Estimated by a model fitted to DFT

Calculations on Br substituting for Si paired with a Pt atom occupying a C site in 3C-SiC with surrogate HSE06 yield a binding energy (positive if they attract) (Br_Si(0) + Pt_C(-1) → Br_Si–Pt_C(-1)) of 2.77 eV.

With estimated HSE06, we obtain for the nearest-neighbour configuration of Ga substituting for S and the Sb-on-Mo substitution in 2H-MoS2 (space group P63/mmc) a binding energy of the pair in charge state -1 of 0.23 eV.